Estimates from a network trained on simulations (not calculations)

As4 F6 O6 Zn3 (R3, #146); ML-DFT-HSE06; estimated band gap E$_g$ 5.51 eV